According to ML-r2SCAN+rVV10, a film of Ba(110) on TiSi₂(010) (C54 structure) (remark: this method failed a lab check) has a work of separation W_sep of 1.73 J/m2.